Surrogate-model predictions

At the surrogate HSE06 level, S at a site normally held by O and La on the Mg sublattice on neighbouring sites in rock-salt MgO shows a binding energy associated with La_Mg(+1) + S_O(+1) → La_Mg–S_O(+2) of -0.25 eV.
At the ML-estimated HSE06 level, a nearest-neighbor pair of a Cu atom at an interstitial site and Te at an O site in α-quartz SiO2 shows a defect-pair binding energy for Te_O(0) + Cu_i(+1) → Te_O–Cu_i(+1) of 0.77 eV.
According to surrogate HSE06, the interstitial Pt atom, q = 0 in rhombohedral LaAlO3 has a migration barrier of 1.61 eV.
At the ML-r2SCAN level, the Sr_Ga–V_Ga complex in the -4 charge state in zinc-blende GaP shows a long-range migration barrier of 2.46 eV.
At the estimated HSE06 level, a complex of Mg on the Zr site and Nb on the Zr site in monoclinic ZrO2 shows a complex binding energy for total charge -1 of 0.55 eV.
At the surrogate HSE06 level, a nearest-neighbor pair of a Cl atom at an interstitial site and a C_O substitution in monoclinic Ga2O3 (remark: shallow levels aren't counted) shows a +3/+1 level relative to the VBM of 2.21 eV.
At the ML-predicted HSE06 level, one Sn atom in place of a host Hf atom and P at a site normally held by Hf on neighbouring sites in monoclinic HfO2 (P21/c) shows a binding energy (positive if they attract) (P_Hf(-1) + Sn_Hf(0) → P_Hf–Sn_Hf(-1)) of 0.27 eV.
According to estimated r2SCAN, diffusing C interstitials carrying total charge 0 in GeO2 (α-quartz) has a migration barrier of 2.2 eV.
At the ML-HSE06 level, interstitial Cr next to interstitial Cu in A-type La2O3 shows an energy lowering upon pairing, Cr_i(0) + Cu_i(-1) → Cr_i–Cu_i(-1) of 0.7 eV.
At the estimated HSE06 level, the Co interstitial next to an extra Cu atom between lattice sites in zinc-blende AlAs shows a binding energy (positive if they attract) (Fermi level at the conduction band's bottom) of 0.73 eV.
According to ML-estimated HSE06, an extra, interstitial hydrogen atom beside a cobalt interstitial in diamond-cubic Ge (Fd-3m) has a binding energy (attraction positive) for Co_i(+1) + H_i(-1) → Co_i–H_i(0) of 0.98 eV.
At the ML-estimated HSE06 level, the P_S-V_S pair in bulk 2H-WS2 (remark: shallow levels aren't counted) shows a ε(-1/-2) referenced to the valence band edge of 1.25 eV.